Surrogate-model predictions

According to ML-HSE06, substitutional La on the Al site directly beside a vacancy on the N sublattice in 2H-AlN has a binding energy of the -2 complex of 2.22 eV.

According to ML-predicted HSE06, Re replacing a Ga atom next to Sn on the In site in crystalline InGaZnO4, with Ga and Zn ordered in rows has a binding energy at E_F = the valence band's top of -1.16 eV.

At the surrogate HSE06 level, a nearest-neighbor pair of an iron interstitial and a missing silicon atom in diamond cubic Si (Fd-3m) (remark: shallow levels aren't counted) shows a +1/0 thermodynamic level (from VBM) of 0.12 eV.

According to ML-predicted HSE06, P occupying one Te site adjacent to Ni on the Cd sublattice in cubic CdTe has a stabilization energy of the pair in Ni_Cd(0) + P_Te(-1) → Ni_Cd–P_Te(-1) of 0.05 eV.

According to ML-predicted HSE06, a nearest-neighbor pair of O substituting for Hf and Fe in place of one Hf atom in ferroelectric orthorhombic HfO2 (remark: shallow levels aren't counted) has an energy of the +3/+2 transition below the conduction band bottom of 5.58 eV.

At the ML-estimated HSE06 level, C on Ga's site next to W on In's site in CuAu-I ordered InGaAs2 (P-4m2) (an ordered alloy) (remark: shallow levels aren't counted) shows a transition level above valence band (+3/+2) of 0.03 eV.

According to surrogate HSE06, Sn in interstitial configuration carrying total charge 0 in SiC (3C) has a migration barrier of 2.11 eV.

According to ML-estimated HSE06, interstitial Fe next to a single P atom replacing Se in bulk 2H-WSe2 has a binding energy, neutral complex from neutral partners of 1.82 eV.

According to ML-predicted HSE06, carbon on the oxygen site next to a tantalum atom occupying a scandium site in cubic Sc2O3 (remark: shallow levels aren't counted) has a ε(+8/+6) above the valence band maximum of 1.71 eV.

At the estimated HSE06 level, Sc in place of one Al atom beside Mo on the La site in rhombohedral LaAlO3 shows a fixed-charge binding energy (q = +2) of 0.26 eV.

According to surrogate HSE06, a tantalum atom occupying a silicon site beside substitutional silver on the silicon sublattice in zinc-blende SiGe (an ordered alloy) (remark: shallow levels aren't counted) has a ε(0/-1) − E_V of 0.53 eV.

According to ML-r2SCAN, the interstitial S atom in charge state +2 in diamond has a migration barrier of 2.65 eV.

At the ML-estimated HSE06 level, the Br_O substitutional defect paired with the Ti_Hf substitutional defect at nearest-neighbour distance in Hf0.5Zr0.5O2 in hafnia's polar orthorhombic form, with Hf and Zr in alternate (001) planes shows a binding energy (positive if they attract) (Br_O(+1) + Ti_Hf(-2) → Br_O–Ti_Hf(-1)) of 1.09 eV.

According to ML-HSE06, zirconium substituting for gallium beside lanthanum replacing a gallium atom in zinc-blende GaSb has a binding energy (positive if they attract) (La_Ga(0) + Zr_Ga(+1) → La_Ga–Zr_Ga(+1)) of 0.03 eV.

According to ML-predicted HSE06, the nearest-neighbour pair of the Zn monovacancy and the In-on-Zn substitution in zinc-blende ZnSe (F-43m) has a E_B (neutral) of 2.39 eV.

At the ML-HSE06 level, Fe replacing a Ti atom next to Nb on the Ti site in anatase TiO2 (I41/amd) shows a binding energy (positive if they attract) (Fe_Ti(+1) + Nb_Ti(+1) → Fe_Ti–Nb_Ti(+2)) of -0.02 eV.

According to estimated r2SCAN, the C_Al–V_Al complex in charge state -2 in Al2O3 (R-3c) (corundum) has a long-range migration barrier of 2.54 eV.

According to ML-estimated HSE06, O on S's site next to Sc on Mo's site in bulk 2H-MoS2 has a defect-pair binding energy for O_S(0) + Sc_Mo(-2) → O_S–Sc_Mo(-2) of 0.5 eV.

According to surrogate HSE06, an interstitial Fe atom paired with interstitial Li at nearest-neighbour distance in α-quartz SiO2 (P3221) (remark: shallow levels aren't counted) has a +2/+1 level relative to the VBM of 3.08 eV.

At the ML-estimated HSE level, gallium replacing magnesium next to a vanadium interstitial in rock-salt MgO shows a binding energy E$_{b}$ ($\mathrm{Ga_{Mg}}^{+}$ + $\mathrm{vanadium_{i}}^{+}$ -> ($\mathrm{Ga_{Mg}}$-$\mathrm{vanadium_{i}}$)$^{2+}$, isolated defects minus complex) of -0.06 eV.

According to ML-predicted HSE06, an interstitial Li atom with Sb on the W sublattice as its nearest neighbour in bulk 2H-WS2 has a binding energy (positive if they attract) (between neutral defects) of 1.99 eV.

At the ML-HSE06 level, Ca on Zr's site next to interstitial Zr in monoclinic ZrO2 shows a pair binding energy at total charge 0 of 1.33 eV.

At the ML-HSE06 level, Mo on the Ga site paired with Si on the Ga site in wurtzite GaN shows an energy gain upon Mo_Ga(+2) + Si_Ga(+1) → Mo_Ga–Si_Ga(+3) of -0.86 eV.

At the ML-estimated HSE06 hybrid DFT level, a pair made of vanadium at an interstitial site and hydrogen at an interstitial site in zincite (zinc monoxide) shows a binding energy of the complex for H_i[+] + vanadium_i[2+] -> (H_i-vanadium_i)[3+] (> 0 is attractive) of -0.79 eV.